Approximate values from a learned model:

Al2O3 with a SbTi metal gate | ML-r2SCAN (remark: a learned potential made the glass; this method failed a lab check) | effective work function: 4.2 eV
SiO2 with a Nb3Pb metal gate | ML-r2SCAN (remark: a learned potential made the glass; this method failed a lab check) | effective work function: 4.2 eV
SiO2 with a largely disordered La3Hf metal gate | ML-r2SCAN (remark: a learned potential made the glass; this method failed a lab check) | effective work function: 3.1 eV
largely disordered RuTl on amorphous Al2O3 with 2 O/nm² between them | ML-r2SCAN (remark: a learned potential made the glass; this method failed a lab check) | effective work function: 4.6 eV
crystalline NiPt on amorphous HfO2 | ML-r2SCAN (remark: a learned potential made the glass; this method failed a lab check) | effective work function: 5.0 eV
Al2O3 with an Al3Ba metal gate, with 7 O/nm² at the interface | ML-r2SCAN (remark: a learned potential made the glass; this method failed a lab check) | effective work function: 3.3 eV
ZrO2 with a LuTi metal gate | ML-r2SCAN (remark: a learned potential made the glass; this method failed a lab check) | effective work function: 3.6 eV
Lu3Ir on amorphous HfO2 | ML-r2SCAN (remark: a learned potential made the glass; this method failed a lab check) | effective work function: 3.3 eV
Al2O3 with a crystalline HfMo metal gate, with 4.5 O/nm² at the interface | ML-r2SCAN (remark: a learned potential made the glass; this method failed a lab check) | effective work function: 3.8 eV
AgBa on amorphous HfO2 | ML-r2SCAN (remark: a learned potential made the glass; this method failed a lab check) | effective work function: 3.3 eV
HfO2 with a Bi3Pt metal gate, with 7 O/nm² at the interface | ML-r2SCAN (remark: a learned potential made the glass; this method failed a lab check) | effective work function: 5.2 eV
ZrO2 with a crystalline HfZrN2 metal gate, with 4.5 O/nm² at the interface | ML-r2SCAN (remark: a learned potential made the glass; this method failed a lab check) | effective work function: 3.8 eV
HfO2 with a ZrSi3 metal gate | ML-r2SCAN (remark: a learned potential made the glass; this method failed a lab check) | effective work function: 3.8 eV
HfSiO4 with a crystalline HfMo metal gate, with 2 O/nm² at the interface | ML-r2SCAN (remark: a learned potential made the glass; this method failed a lab check) | effective work function: 4.0 eV
HfSiO4 with a largely disordered IrSr metal gate, with 7 O/nm² at the interface | ML-r2SCAN (remark: a learned potential made the glass; this method failed a lab check) | effective work function: 3.8 eV
SiO2 with a GaMn metal gate | ML-r2SCAN (remark: a learned potential made the glass; this method failed a lab check) | effective work function: 4.3 eV
HfO2 with a NiRh metal gate, with 2 O/nm² at the interface | ML-r2SCAN (remark: a learned potential made the glass; this method failed a lab check) | effective work function: 4.9 eV
Al2O3 with a PbTa metal gate | ML-r2SCAN (remark: a learned potential made the glass; this method failed a lab check) | effective work function: 4.3 eV
Al2O3 with a crystalline TaZr metal gate, with 4.5 O/nm² at the interface | ML-r2SCAN (remark: a learned potential made the glass; this method failed a lab check) | effective work function: 3.7 eV
SiO2 with a crystalline Zr3WC4 metal gate | ML-r2SCAN (remark: a learned potential made the glass; this method failed a lab check) | effective work function: 3.8 eV
SiO2 with a crystalline Hf3TiN4 metal gate | ML-r2SCAN (remark: a learned potential made the glass; this method failed a lab check) | effective work function: 4.8 eV
Al2O3 with a crystalline V3MoN4 metal gate | ML-r2SCAN (remark: a learned potential made the glass; this method failed a lab check) | effective work function: 3.8 eV
Pd3Ta on amorphous HfO2 | ML-r2SCAN (remark: a learned potential made the glass; this method failed a lab check) | effective work function: 4.3 eV
Al2O3 with a crystalline Nb3HfC4 metal gate, with 4.5 O/nm² at the interface | ML-r2SCAN (remark: a learned potential made the glass; this method failed a lab check) | effective work function: 4.1 eV
crystalline Zr on amorphous HfSiO4 with 4.5 O/nm² between them | ML-r2SCAN (remark: a learned potential made the glass; this method failed a lab check) | effective work function: 3.9 eV
HfO2 with a Fe3Ir metal gate, with 4.5 O/nm² at the interface | ML-r2SCAN (remark: a learned potential made the glass; this method failed a lab check) | effective work function: 4.9 eV
Sr3Mn on amorphous Al2O3 with 4.5 O/nm² between them | ML-r2SCAN (remark: a learned potential made the glass; this method failed a lab check) | effective work function: 3.2 eV
ZrO2 with a crystalline TaTc metal gate | ML-r2SCAN (remark: a learned potential made the glass; this method failed a lab check) | effective work function: 3.9 eV
Ta3Mn on amorphous HfO2 | ML-r2SCAN (remark: a learned potential made the glass; this method failed a lab check) | effective work function: 3.8 eV
HfO2 with an InBa metal gate | ML-r2SCAN (remark: a learned potential made the glass; this method failed a lab check) | effective work function: 3.3 eV
crystalline AlTa on amorphous ZrO2 | ML-r2SCAN (remark: a learned potential made the glass; this method failed a lab check) | effective work function: 3.7 eV
Ti3Ir on amorphous HfSiO4 | ML-r2SCAN (remark: a learned potential made the glass; this method failed a lab check) | effective work function: 3.9 eV